Machine-learning estimates, not calculations

crystal & symmetry & system & functional & remark & result \\
\hline
monoclinic HfO2 & P21/c & boron atom occupying a hafnium site paired with the hafnium vacancy & ML-estimated HSE06 & shallow levels aren't counted & 0/-1 thermodynamic level (from VBM) 1.29 eV \\
cubic diamond (C) & - & B occupying one C site adjacent to the N interstitial & ML-predicted HSE06 & shallow levels aren't counted & ε(-1/-2) above the valence band maximum 4.53 eV \\